The numbers that follow are not calculations or measurements: all are machine-learned estimates of what the specified method would give. Some random noise has been added.

In the case of zinc at an interstitial site at the Si(110) face beneath a layer of ScCo (remark: an idealized interface), the segregation energy (minimum dopant energy over interface sites minus its energy within the semiconductor) from surrogate r2SCAN is about -2.3 eV.
Next is carbon at an interstitial site at the boundary between Si(110) and a film of ZrH (remark: an idealized interface), where surrogate r2SCAN puts the energy of segregation (dopant at the optimal interface site minus dopant in the semiconductor) at -2.4 eV.
Checked the surrogate r2SCAN segregation energy (dopant energy at the best interface site minus that inside the semiconductor) for the Au_i defect where NbPtSi meets Si(001) (remark: an idealized interface) and got -2.3 eV.
For the beryllium-on-Ge substitution sitting between the NbIr<sub>3</sub> film and the Ge(001) surface (remark: an idealized interface), the surrogate r2SCAN segregation energy is about -0.8 eV.
According to surrogate r2SCAN, the segregation energy (negative when the best interface site is more stable than a site inside the semiconductor) for aluminum at a site normally held by Ge located at the Ge(110)/Zr<sub>5</sub>Ge<sub>3</sub> boundary (remark: an idealized interface) equals -1.0 eV.
Method: surrogate r2SCAN; property: interface segregation energy (lowest-energy interface site minus semiconductor bulk site); structure: a substitutional beryllium atom at the Lu<sub>5</sub>Si<sub>3</sub>/Si(001) interface (remark: an idealized interface); value: -1.7 eV.
This section concerns a single selenium atom replacing Ge at the interface of Ge(001) with an overlayer of HfGe<sub>2</sub> (C49) (remark: an idealized interface), whose segregation energy (best interface site versus semiconductor bulk, negative values favour pile-up) in surrogate r2SCAN is -3.6 eV.
